Output of a DFT surrogate for materials that may not exist (not simulated directly):

With ML-HSE06 on a learned potential's paths, we obtain for Sr_i diffusion in tetragonal SrF2 in No. 141 (ion charge: 2, path: the easiest) a diffusion energy barrier of 1.15 eV.

With ML-r2SCAN on a learned potential's paths, we obtain for Pb_i diffusion in tetragonal Y5Ir2Pb in No. 140 (path: the easiest) a diffusion energy barrier of 0.69 eV.

Calculations on vacancy-mediated Lu self-diffusion in orthorhombic LuInO3 in No. 62 (ion charge: 3, path: the easiest) with ML-r2SCAN on a learned potential's paths yield a diffusion energy barrier of 2.80 eV.

With ML-r2SCAN+rVV10 on a learned potential's paths, we obtain for vacancy-mediated Sr self-diffusion in triclinic ordered Sr0.25Ca0.75Se in No. 1 (path: the easiest) a diffusion energy barrier of 1.85 eV.

With ML-HSE06 on a learned potential's paths, we obtain for vacancy-mediated Te self-diffusion in hexagonal Sr3C3Te in No. 187 (ion charge: 3, path: the easiest) a diffusion energy barrier of 1.53 eV.

Calculations on Lu migration by the vacancy mechanism in Lu15InO16Se8 in Cm (charge: 2, path: the easiest) with ML-HSE06 on a learned potential's paths yield a diffusion energy barrier of 2.18 eV.

With ML-HSE06 on a learned potential's paths, we obtain for Mg migration by the vacancy mechanism in Mg2Bi2O7 in Imma (charge: 2, path: the easiest) a diffusion energy barrier of 1.45 eV.

Calculations on vacancy-mediated Ge self-diffusion in orthorhombic SGe7 in No. 69 (path: the easiest) with ML-r2SCAN on a learned potential's paths yield a diffusion energy barrier of 0.35 eV.

With ML-r2SCAN on a learned potential's paths, we obtain for vacancy-mediated Rb self-diffusion in orthorhombic RbScF4 in No. 62 (ion charge: 1, path: the easiest) a diffusion energy barrier of 0.74 eV.

Calculations on vacancy-mediated Mn self-diffusion in monoclinic MnRh2 in No. 15 (path: the easiest) with ML-r2SCAN on a learned potential's paths yield a diffusion energy barrier of 1.31 eV.

With ML-r2SCAN on a learned potential's paths, we obtain for vacancy-mediated Zn self-diffusion in monoclinic ZnHf2O5 in No. 15 (ion charge: 2, path: the easiest) a diffusion energy barrier of 1.51 eV.

With ML-HSE06 on a learned potential's paths, we obtain for F_i diffusion in tetragonal ZnF2 in No. 136 (ion charge: -1, path: the easiest) a diffusion energy barrier of 0.05 eV.

With ML-r2SCAN+U on a learned potential's paths, we obtain for La_i diffusion in cubic La2Mn2O7 in No. 227 (ion charge: 3, path: the easiest) a diffusion energy barrier of 2.57 eV.

With ML-r2SCAN on a learned potential's paths, we obtain for vacancy-mediated O self-diffusion in orthorhombic Si4ON4H2 in No. 36 (ion charge: -2, path: the easiest) a diffusion energy barrier of 1.83 eV.

With ML-HSE06 on a learned potential's paths, we obtain for O_i diffusion in tetragonal Ba3Tb2O6 in No. 139 (ion charge: -2, path: the easiest) a diffusion energy barrier of 1.14 eV.

Calculations on O migration by the vacancy mechanism in PaO(BO3) in Amm2 (charge: -2, path: the easiest) with ML-r2SCAN on a learned potential's paths yield a diffusion energy barrier of 0.71 eV.

With ML-r2SCAN on a learned potential's paths, we obtain for Si_i diffusion in orthorhombic TiSi2 in No. 70 (path: the easiest) a diffusion energy barrier of 0.19 eV.

With ML-r2SCAN on a learned potential's paths, we obtain for N_i diffusion in hexagonal Ti3ZnN in No. 194 (path: the easiest) a diffusion energy barrier of 1.71 eV.

Calculations on Na migration by the interstitial mechanism in Na3Y2AcS6 in C2/m (charge: 1, path: the easiest) with ML-HSE06 on a learned potential's paths yield a diffusion energy barrier of 0.55 eV.

With ML-HSE06 on a learned potential's paths, we obtain for Ca migration by the vacancy mechanism in CaS in P63mc (charge: 2, path: the easiest) a diffusion energy barrier of 0.76 eV.

Calculations on P_i diffusion in tetragonal In2AlP3 in No. 119 (path: the easiest) with ML-r2SCAN+rVV10 on a learned potential's paths yield a diffusion energy barrier of 0.92 eV.

Calculations on vacancy-mediated Sr self-diffusion in hexagonal Sr5Si3 in No. 193 (path: the easiest) with ML-r2SCAN on a learned potential's paths yield a diffusion energy barrier of 0.55 eV.

Calculations on Mg_i diffusion in monoclinic Ca2Mg2Ta2Cd2O11 in No. 15 (ion charge: 2, path: the easiest) with ML-r2SCAN+U on a learned potential's paths yield a diffusion energy barrier of 1.12 eV.

With ML-r2SCAN+rVV10 on a learned potential's paths, we obtain for Ca_i diffusion in orthorhombic Ba2CaTe3 in No. 70 (ion charge: 1, path: the easiest) a diffusion energy barrier of 0.96 eV.

With ML-r2SCAN on a learned potential's paths, we obtain for vacancy-mediated Fe self-diffusion in orthorhombic FeNi3B2 in No. 42 (path: the easiest) a diffusion energy barrier of 1.73 eV.

Calculations on Pt_i diffusion in tetragonal Ta2AlSi2GePt3 in No. 107 (path: the easiest) with ML-r2SCAN on a learned potential's paths yield a diffusion energy barrier of 0.94 eV.

With ML-r2SCAN+U on a learned potential's paths, we obtain for vacancy-mediated Ni self-diffusion in orthorhombic Ni30FeCrO32 in No. 47 (ion charge: 2, path: the easiest) a diffusion energy barrier of 1.99 eV.

With ML-HSE06 on a learned potential's paths, we obtain for Li migration by the interstitial mechanism in Li2CdSnTe4 in I-42m (charge: 1, path: the easiest) a diffusion energy barrier of 0.40 eV.

Calculations on vacancy-mediated Mn self-diffusion in monoclinic Mn3(BO3)(PO4) in No. 8 (ion charge: 2, path: the easiest) with ML-HSE06 on a learned potential's paths yield a diffusion energy barrier of 1.00 eV.

With ML-r2SCAN on a learned potential's paths, we obtain for vacancy-mediated Ca self-diffusion in monoclinic Ca6Y3Nb3AlCr3S24 in No. 12 (ion charge: 2, path: the easiest) a diffusion energy barrier of 1.09 eV.

With ML-HSE06 on a learned potential's paths, we obtain for Be_i diffusion in monoclinic ZnBe4S5 in No. 4 (ion charge: 1, path: the easiest) a diffusion energy barrier of 0.73 eV.

Calculations on vacancy-mediated Ba self-diffusion in triclinic BaSc2(SeO3)4 in No. 2 (ion charge: 2, path: the easiest) with ML-HSE06 on a learned potential's paths yield a diffusion energy barrier of 0.91 eV.